Surrogate-model predictions

Compound  Case  Functional  Remark  Result
Hf0.5Zr0.5O2 in hafnia's polar orthorhombic form, with Hf and Zr in alternate (001) planes  interstitial Be next to the Zr monovacancy  surrogate HSE06  -  energy lowering upon pairing, v_Zr(-1) + Be_i(+2) → v_Zr–Be_i(+1) 2.26 eV
baddeleyite-type HfO2  complex of an O vacancy and a Fe atom at an interstitial site  surrogate HSE06  shallow levels aren't counted  ε(+1/0) referenced to the valence band edge 4.03 eV
3C-SiC  interstitial P atom in the +3 charge state  ML-estimated r2SCAN  -  kinetic barrier to long-range diffusion 2.63 eV